calcium aluminum niobium oxide Ca4AlNbO8 (P2_1/c), (10-1) surface plane
functional: ML-r²SCAN
estimated surface band gap: 3.22 eV